Machine-learning estimates, not calculations

| formula | symmetry | system | theory | binding energy (positive if they attract) (Ag_Si(+1) + In_Si(0) → Ag_Si–In_Si(+1)) [eV] |
|---|---|---|---|---|
| diamond cubic Si | Fd-3m | Ag on Si's site next to In on Si's site | estimated HSE06 | 1.41 |